Rough figures, taken from calculations and perturbed at random

According to approximate HSE06, the In_Hf–Nb_Hf pair in baddeleyite-type HfO₂ has an association energy (isolated defects minus complex) for neutral defects of 3.42 eV.

According to approximate HSE06, the Be_Al–Mg_Al pair in wurtzite AlN has a (0/-1) charge transition level below the CBM of 5.08 eV.

According to approximate HSE06, the F_O–La_Hf pair in ordered Hf₀.₅Zr₀.₅O₂ [Pc] (ordered alloy structure) has a (0/-1) charge transition level above the VBM of 5.38 eV.

At the approximate HSE06 level, the In_Ga–Hᵢ pair in wurtzite GaN [P6₃mc] shows an association energy (isolated defects minus complex) for (In_Ga-Hᵢ)⁻¹ from In_Ga⁰ + Hᵢ⁻¹ of -0.5 eV.